Q: What does ML-r²SCAN give for RbNbS5 (P21/c)?
A: The hole effective mass m_h* is 4 m_0.

Q: What does ML-r2SCAN+rVV10 give for BiY₂Li₃Te₆ (C2/m)?
A: The hole effective mass m_h* is 0.6 m_0.

Q: What does ML-r2SCAN+U+rVV10 give for VFr₂Cl₆ (I4/mmm)?
A: The hole effective mass m_h* is 6 m_0.

Task: estimate the ML-r2SCAN+U result for RuCoCaO₅ (C2/c).
Answer: hole effective mass m_h* 2.6 m_0